Calculated results with some random noise added

We ran approximate HSE06 on the Si_Al substitutional defect directly beside Sc substituting for Al in wurtzite AlN and found that its energy released by the reaction Sc_Al(0) + Si_Al(+1) + e⁻ → Sc_Al–Si_Al(0) is 0.68 eV.

We ran approximate HSE06 on Y on Zr's site next to Y on Zr's site in HfZrO4 (Pc) (an ordered alloy) (remark: the host may rearrange around Y_Zr–Y_Zr(+1); the host may rearrange around Y_Zr(+1)) and found that its fixed-charge binding energy (q = +1) is 0.64 eV.

We ran approximate HSE06 on the In_Si-Se_Si pair in silicon and found that its binding energy (positive if they attract) (In_Si(-1) + Se_Si(+2) → In_Si–Se_Si(+1)) is 1.64 eV.

We ran approximate HSE06 on the As_Ge-N_O pair in argutite (GeO2) (remark: As_Ge–N_O(+6) may not be converged; the host may rearrange around As_Ge–N_O(+6); N_O(+5) can rearrange into a lower defect; N_O(+5) may not be converged; the host may rearrange around N_O(+5)) and found that its energy released by the reaction As_Ge(+1) + N_O(+5) → As_Ge–N_O(+6) is -0.88 eV.

We ran approximate HSE06 on W at a site normally held by In immediately neighbouring substitutional N on the O site in bixbyite In2O3 and found that its binding energy for all-neutral constituents is 3.26 eV.

When the nearest-neighbour configuration of Mg at a site normally held by Ga and one C atom in place of a host O atom in monoclinic Ga2O3 is calculated with approximate HSE06, the pair binding energy at total charge 0 is 0.53 eV.

We ran approximate HSE06 on substitutional Mg on the Al site paired with a single Zn atom replacing Al at nearest-neighbour distance in α-Al2O3 (R-3c) and found that its charge-neutral pair binding energy is 0.63 eV.

We ran approximate HSE06 on the As_B-As_B complex in cubic BAs (F-43m) and found that its binding energy (positive if they attract) (As_B(0) + As_B(+1) → As_B–As_B(+1)) is 0.02 eV.